Estimates for ideal, clean interfaces

With ML-estimated r2SCAN+rVV10, we obtain for cubic Ir(110)/orthorhombic Sb2S3(101) (remark: this method failed a lab check: work of separation) a work of separation of 2.81 J/m2.
With ML-estimated r2SCAN+rVV10, we obtain for orthorhombic Ru2Si(100)/cubic BN(110) (remark: this method failed a lab check: work of separation) a work of separation of 2.78 J/m2.
With ML-estimated r2SCAN+rVV10, we obtain for orthorhombic CaAg(001)/perovskite YScO3(100) (remark: this method failed a lab check: work of separation) a work of separation of 1.46 J/m2.
Calculations on Ag(111)/BaO-terminated BaTiO3(001) (cubic perovskite structure) with ML-estimated r2SCAN+rVV10 (remark: this method failed a lab check: a work of adhesion's change between two substrates) yield a work of separation of 0.61 J/m2.
With ML-estimated r2SCAN+rVV10, we obtain for cubic PtSn2(110)/rhombohedral NaLuS2(0001) (remark: this method failed a lab check: work of separation) a work of separation of 0.43 J/m2.
With ML-estimated r2SCAN+rVV10, we obtain for hexagonal AlB2(10-12)/NaCl-type ThSe(100) a work of separation of 2.4 J/m2.
With ML-estimated r2SCAN+rVV10, we obtain for β-Mo2N(001)/cubic BaSe(100) (remark: this method failed a lab check: work of separation) a work of separation of 0.84 J/m2.
Calculations on monoclinic ZrTe3(001)/orthorhombic Cu3Sn(021) with ML-estimated r2SCAN+rVV10 yield a work of separation of 0.73 J/m2.
Calculations on trigonal CuScS2(11-20)/defect chalcopyrite ZnIn2Te4(001) with ML-estimated r2SCAN+rVV10 yield a work of separation of 1.04 J/m2.
With ML-estimated r2SCAN+rVV10, we obtain for α-Al(100)/tetragonal Ta2Se(001) a work of separation of 0.5 J/m2.
Calculations on CrB-type TaB(111)/cubic ZrRu(110) with ML-estimated r2SCAN+rVV10 yield a work of separation of 4.87 J/m2.
With ML-estimated r2SCAN+rVV10, we obtain for orthorhombic ZrPtGe(001)/bcc Li(100) a work of separation of 2.38 J/m2.
With ML-estimated r2SCAN+rVV10, we obtain for Ti(0001)/Ca-terminated CaTiO3(010) (orthorhombic perovskite structure) (remark: this method failed a lab check: a work of adhesion's change between two substrates) a work of separation of 1.86 J/m2.
Calculations on Fe(110)/TaN(10−11) (ε-TaN structure) with ML-estimated r2SCAN+rVV10 (remark: this method has passed no lab check, and failed one on pairs that react) yield a work of separation of 3.74 J/m2.
Calculations on Ni(001) on WO3(010) (monoclinic tungsten trioxide structure) with ML-estimated r2SCAN+rVV10 (remark: this method failed a lab check: a work of adhesion's change between two substrates) yield a work of separation of 1.11 J/m2.
With ML-estimated r2SCAN+rVV10, we obtain for trigonal Ti3O(0001)/B2 ErMg(111) a work of separation of 3.29 J/m2.
With ML-estimated r2SCAN+rVV10, we obtain for fcc Pt(100)/trigonal La2O2S(01-11) (remark: this method failed a lab check: work of separation) a work of separation of 1.62 J/m2.
With ML-estimated r2SCAN+rVV10, we obtain for monoclinic Pd5B2(100)/hexagonal ScB2(0001) a work of separation of 4.06 J/m2.
Calculations on monoclinic Pt3Si(11-1)/cubic ZnSe(110) with ML-estimated r2SCAN+rVV10 (remark: this method failed a lab check: work of separation) yield a work of separation of 1.23 J/m2.
Calculations on R-3m KHoS2(10-14) on F-43m InAs(110) with ML-estimated r2SCAN+rVV10 yield a work of separation of 0.5 J/m2.
With ML-estimated r2SCAN+rVV10, we obtain for L10 NbIr(101)/orthorhombic Fe3Al2Si4(010) a work of separation of 3.66 J/m2.
Calculations on Ru(0001) on CoSi(110) (FeSi structure) with ML-estimated r2SCAN+rVV10 (remark: this method has passed no lab check, and failed one on pairs that react) yield a work of separation of 4.09 J/m2.
With ML-estimated r2SCAN+rVV10, we obtain for cubic LiBr(110)/monoclinic SrNb2O6(010) a work of separation of 0.78 J/m2.
Calculations on β-W(110)/orthorhombic Pt3Ge2(100) with ML-estimated r2SCAN+rVV10 yield a work of separation of 4.69 J/m2.